Estimates for ideal, clean interfaces

According to ML-estimated r²SCAN+rVV10, orthorhombic V2C(010) on top of monoclinic NbAs2(001) has a work of interfacial separation of 3.93 J/m2.

According to ML-estimated r²SCAN+rVV10, fcc Cu(111) on top of orthorhombic IrGe(011) has a work of interfacial separation of 2.81 J/m2.

At the ML-estimated r²SCAN+rVV10 level, Pm-3m SrHg(100) on C2/c Y2MoO6(100) (remark: this method failed a lab check: work of separation) shows a work of interfacial separation of 2.16 J/m2.

According to ML-estimated r²SCAN+rVV10, MAX-phase Ti2AlN(0001) on top of orthorhombic Ta3N5(001) (remark: this method failed a lab check: work of separation) has a work of interfacial separation of 4.77 J/m2.

At the ML-estimated r²SCAN+rVV10 level, F-43m Li2AgSb(110) on Fm-3m SrF2(110) shows a work of interfacial separation of 0.67 J/m2.

According to ML-estimated r²SCAN+rVV10, tetragonal Pt3Ge(211) on top of hexagonal InN(11-20) (remark: this method failed a lab check: work of separation) has a work of interfacial separation of 2.3 J/m2.

According to ML-estimated r²SCAN+rVV10, Cmcm LaRh(010) on Cmce Ba5Sb4(100) (remark: this method failed a lab check: work of separation) has a work of interfacial separation of 1.02 J/m2.

According to ML-estimated r²SCAN+rVV10, cubic RuS2(100) on top of cubic CaF2(110) has a work of interfacial separation of 0.46 J/m2.

According to ML-estimated r²SCAN+rVV10, P63/mmc Zn(0001) on I41/a CaMoO4(112) (remark: this method failed a lab check: work of separation) has a work of interfacial separation of 0.46 J/m2.

At the ML-estimated r²SCAN+rVV10 level, Pna21 BiInO3(100) on F-43m BeTe(100) shows a work of interfacial separation of 1.65 J/m2.

According to ML-estimated r²SCAN+rVV10, cubic V3Sn(100) on top of orthorhombic perovskite SrRuO3(010) has a work of interfacial separation of 4.45 J/m2.

At the ML-estimated r²SCAN+rVV10 level, hexagonal TiB2(10-11) on top of NaTl-type LiGa(110) shows a work of interfacial separation of 2.16 J/m2.